Surrogate-model predictions for possibly hypothetical materials

Compound & Functional & Remark & Volumetric mass density [g/cm^3] \\
\hline
a-Hf$_{0.9}$Si$_{0.1}$O$_{x}$N$_{y}$ (N/(N+O) = 0.14) & ML-r2SCAN+rVV10 & a learned potential made the glass & 9.03 \\
amorphous Ga$_{84}$Ta$_{16}$ alloy & ML-r2SCAN+rVV10 & a learned potential made the glass & 8.07 \\